Machine-learning estimates for real and hypothetical materials

Nb2O5 in Cm / ML-r²SCAN / cohesive energy with spin-orbit coupling 6.64 eV/atom
Ga1 Ni2 Sb1 Sr1 in P4/nmm / ML-r²SCAN / cohesive energy with spin-orbit coupling 3.71 eV/atom
RbUMnNiSe7 in P31m / ML-r²SCAN+rVV10 / cohesive energy with spin-orbit coupling 3.86 eV/atom
NiPd2As4 in C2/m / ML-r²SCAN / cohesive energy with spin-orbit coupling 3.72 eV/atom
La6Pt5Ru in C2/m / ML-r²SCAN / cohesive energy with spin-orbit coupling 5.62 eV/atom
Co9 Cu2 Pt6 Ti10 Zr3 in P-3m1 / ML-r²SCAN / cohesive energy with spin-orbit coupling 5.41 eV/atom
Mn1 N1 Ta2 in P4/nmm / ML-r²SCAN / cohesive energy with spin-orbit coupling 6.48 eV/atom
Bi2 Fe1 Zr8 in Immm / ML-r²SCAN / cohesive energy with spin-orbit coupling 4.94 eV/atom
Ba2Fe3Ir3 in P-4n2 / ML-r²SCAN / cohesive energy with spin-orbit coupling 4.73 eV/atom
Au1 Cr1 Ga2 Pt4 in P4/mmm / ML-r²SCAN / cohesive energy with spin-orbit coupling 4.56 eV/atom
Ag1 Br3 Cs1 H1 Se1 Sr1 in P-4 / ML-r²SCAN+rVV10 / cohesive energy with spin-orbit coupling 3.25 eV/atom
Na2MgAlF7 weberite / ML-r²SCAN / cohesive energy with spin-orbit coupling 4.84 eV/atom
Al5 Ta1 in Cmmm / ML-r²SCAN / cohesive energy with spin-orbit coupling 4.38 eV/atom
Cr1 S4 Te1 in C2/m / ML-r²SCAN+rVV10 / cohesive energy with spin-orbit coupling 3.37 eV/atom
Ir4 Sr1 Y1 in F-43m / ML-r²SCAN / cohesive energy with spin-orbit coupling 5.83 eV/atom
La16In3Co4Ag9 in P-3m1 / ML-r²SCAN / cohesive energy with spin-orbit coupling 3.77 eV/atom